Task: estimate the ML model of a learned potential result for amorphous Si50Mg44Sc6 oxide.
Answer: density (d) 2.65 g/cc

Task: estimate the ML model of a learned potential result for a-Se-As-Si (25 at.% As and 11 at.% Si, balance Se).
Answer: density (d) 3.81 g/cc

Q: What does an ML model of a learned potential give for amorphous lanthanum silicon titanium oxide (La₀.₅₄Si₀.₃Ti₀.₁₆O₁.₇₃)?
A: The density (d) is 4.97 g/cc.

Q: What does an ML model of a learned potential give for a-S-Te-As-Sb-Si (16 at.% Te, 10 at.% As, 7 at.% Sb and 6 at.% Si, balance S)?
A: The density (d) is 3.31 g/cc.

Task: estimate the ML model of a learned potential result for a-Si₂₅.₂Ta₆.₇La₃.₅O₄₈.₄N₁₆.₁.
Answer: density (d) 4.00 g/cc

Task: estimate the ML model of a learned potential result for a-Si₁₆.₅Ta₁₂.₃Sr₉.₆O₃₈.₂N₂₃.₄.
Answer: density (d) 5.10 g/cc

Task: estimate the ML model of a learned potential result for a-Si₁₆.₉Sc₁₃.₁Y₇.₅O₅₈.₁N₄.₄.
Answer: density (d) 3.49 g/cc

Q: What does an ML model of a learned potential give for a-Ge-Se-Al-Te (39 at.% Se, 10 at.% Al and 10 at.% Te, balance Ge)?
A: The density (d) is 4.63 g/cc.

Q: What does an ML model of a learned potential give for a-Se-Ga-Sb-Si (27 at.% Ga, 14 at.% Sb and 7 at.% Si, balance Se)?
A: The density (d) is 4.66 g/cc.

Task: estimate the ML model of a learned potential result for a-Ge-Se-Te-Si (24 at.% Se, 23 at.% Te and 11 at.% Si, balance Ge).
Answer: density (d) 4.62 g/cc

Q: What does an ML model of a learned potential give for amorphous silicon magnesium aluminum oxide (Si₀.₄₉Mg₀.₄₂Al₀.₀₉O₁.₅₃₅)?
A: The density (d) is 2.58 g/cc.

Q: What does an ML model of a learned potential give for a-Se-Ge-Te-Si (34 at.% Ge, 22 at.% Te and 9 at.% Si, balance Se)?
A: The density (d) is 4.53 g/cc.

Q: What does an ML model of a learned potential give for a-Te-O-Sb-S (29 at.% O, 11 at.% Sb and 11 at.% S, balance Te)?
A: The density (d) is 5.05 g/cc.

Task: estimate the ML model of a learned potential result for amorphous aluminum tantalum silicon titanium oxide (Al₀.₄₈Ta₀.₄₁Si₀.₀₆Ti₀.₀₅O₁.₉₆₅).
Answer: density (d) 4.99 g/cc

Task: estimate the ML model of a learned potential result for a-Si₁₆Ta₁₂.₂Ti₃.₈Mg₂.₈O₅₀.₃N₁₅.
Answer: density (d) 4.61 g/cc

Q: What does an ML model of a learned potential give for amorphous Si72In21Y7 oxide?
A: The density (d) is 2.92 g/cc.